Surrogate-model predictions

ML-predicted r2SCAN+rVV10 gives cubic ScSb(100) on top of tetragonal CdZnTe₂(001) [zincblende (100)] (remark: this method failed a lab check: work of separation) an ideal work of separation (W_sep) of 0.47 J/m^2.
ML-predicted r2SCAN+rVV10 gives orthorhombic Cu₃Ge(100) on top of orthorhombic Na₂PtO₂(001) (remark: this method failed a lab check: work of separation) an ideal work of separation (W_sep) of 0.67 J/m^2.
ML-predicted r2SCAN+rVV10 predicts that orthorhombic Sr₃SiO(100) on top of monoclinic Ba₃As₁₄(010) has an ideal work of separation (W_sep) of 0.78 J/m^2.
ML-predicted r2SCAN+rVV10 predicts that cubic ScSb(100) on top of cubic PbS(100) (remark: this method failed a lab check: work of separation) has an ideal work of separation (W_sep) of 1.25 J/m^2.
ML-predicted r2SCAN+rVV10 gives I4/mmm Mn3Ga(001) on I4/mmm In(101) an ideal work of separation (W_sep) of 2.25 J/m^2.
ML-predicted r2SCAN+rVV10 predicts that Ce(001) on TaB(101) (CrB structure) (remark: this method has passed no lab check, and failed one on pairs that react) has a separation work of 3.4 J/m^2.
ML-predicted r2SCAN+rVV10 gives cubic LaH₂(111) on top of hexagonal Sc₅Si₃(0001) an ideal work of separation (W_sep) of 1.61 J/m^2.
ML-predicted r2SCAN+rVV10 predicts that cubic Na(110) on top of hexagonal TaGe₂(0001) has an ideal work of separation (W_sep) of 1.17 J/m^2.
ML-predicted r2SCAN+rVV10 predicts that cubic TiRe(100) on top of orthorhombic W₂C(111) has an ideal work of separation (W_sep) of 6.19 J/m^2.
ML-predicted r2SCAN+rVV10 gives rhombohedral LiPb(01-12) on top of orthorhombic HfSi(210) an ideal work of separation (W_sep) of 1.4 J/m^2.
ML-predicted r2SCAN+rVV10 predicts that tetragonal VNi₃(101) on top of hexagonal Zr₅Si₃(10-11) has an ideal work of separation (W_sep) of 4.59 J/m^2.
ML-predicted r2SCAN+rVV10 gives the MoB(110) (α-MoB structure)/Zn(0001) interface (remark: this method has passed no lab check, and failed one on pairs that react) a separation work of 2.46 J/m^2.